Rough figures, taken from calculations and perturbed at random

Compound & System & Functional & Remark & Result \\
\hline
monoclinic HfO2 & nearest-neighbour configuration of F occupying one O site and Si occupying one Hf site & approximate HSE06 & - & complex binding energy, F_O(+1) + Si_Hf(-1) → F_O–Si_Hf(0) 0.19 eV \\
4H-SiC & Cl on C's site next to a vacancy of Si & approximate HSE06 & v_Si can rearrange into a lower defect & binding energy, neutral complex from neutral partners 7.58 eV \\
wurtzite GaN & Ge_Ga-Li_Ga complex & approximate HSE06 & - & binding energy for all-neutral constituents 2.84 eV \\
α-Al2O3 & nearest-neighbour pair of an extra O atom between lattice sites and the C-on-Al substitution & approximate HSE06 & the host may rearrange around C_Al–O_i(+3); the host may rearrange around O_i(+2) & binding energy at E_F = the valence band's top 1.09 eV \\